Approximate values from a learned model for possibly hypothetical materials (not calculations).

CaZn2O3 in Pmn21 by ML-r2SCAN -> static εr 9.3
Pd2NiCaO6 in No. 12, neutral O vacancy, O-rich limit by ML-r2SCAN -> formation energy E_f 2.16 eV
Cd in hcp Co at 550 K by ML-r2SCAN -> free energy change per solute atom on segregation from the bulk to grain boundaries -0.59 eV
Sn2Zn7Na2As8 in No. 115 by ML-r2SCAN -> formation energy per atom -0.31 eV per atom
BPS4 in No. 23, substitutional Br impurity at the S site by ML-DD-RSH-CAM (remark: further charges may be stable) -> charge-state transition level (+/0) referenced to the VBM 1.89 eV
Ag15Li2RbBr18 in No. 1 by ML-r2SCAN -> predicted band-gap energy 1.54 eV
Ag10Y5B3S17 in No. 15 by ML-r2SCAN -> predicted band-gap energy 1.72 eV
amorphous Si40La40Al20 oxide by ML-r2SCAN (remark: a learned potential made the glass) -> E_form -3.33 eV per atom